Estimates for ideal, clean interfaces

Formula, Functional, Remark, W_sep [J m⁻²]
cubic Ba3SnO(110)/cubic SrPd2(110) interface, estimated r²SCAN+rVV10, -, 1.53
I4/mcm Ta2B(211) on Pm-3m TiRu(111), estimated r²SCAN+rVV10, -, 4.81
C2/m TaSb2(001) on F-43m HoNiSb(110), estimated r²SCAN+rVV10, this method failed a lab check: work of separation, 2.24
tetragonal Ca4As2O(101)/rhombohedral RbLuS2(0001) interface, estimated r²SCAN+rVV10, -, 0.56
Pmmn Cu3Ge(001) on Fm-3m Ag(110), estimated r²SCAN+rVV10, -, 2.31
tetragonal Ta2Ni(211)/trigonal Ag2F(01-11) interface, estimated r²SCAN+rVV10, -, 3.21
Pm-3n Mo3Ga(110) on Pm-3m PrCd(110), estimated r²SCAN+rVV10, -, 3.12
hexagonal MgB2(10-11)/hexagonal Co(10-11) interface, estimated r²SCAN+rVV10, -, 3.52
interface between Ti(0001) and RhSi(001), estimated r²SCAN+rVV10, "this method has passed no lab check, and failed one on pairs that react", 4.33
rhombohedral MgCN2(01-12)/tetragonal LaCuOSe(101) interface, estimated r²SCAN+rVV10, -, 0.58
cubic K2SnCl6(100)/tetragonal CuBS2(101) interface, estimated r²SCAN+rVV10, -, 0.38
cubic PtAl(110)/rhombohedral AlF3(10-14) interface, estimated r²SCAN+rVV10, this method failed a lab check: work of separation, 1.29